Estimates, from a fitted model

For each compound: ML-estimated ε_∞; ML-estimated band gap [electron volts]; ML-estimated incompressibility [GPa]; ML-estimated static dielectric constant; ML-estimated Debye temperature [kelvin]
Al0.64In0.13Ga0.23N0.96O0.04, 4.5 4.11 190 10.1 700
BaSnWO6 [P-31c, trigonal], 3.6 3.66 80 14.3 320
LiYb2AlO5, 3.6 4.11 140 15.5 480
YbCa2TaO6, 3.9 3.83 150 25.5 460
CaSr5Te6, 5.6 3.41 38 10.2 210
Y2P4S13, 5.1 2.83 24 8.6 240
Ba2Zn2Fe12O22, 4.9 1.85 150 15.6 470
Al0.68In0.32N, 4.7 3.58 180 10.0 650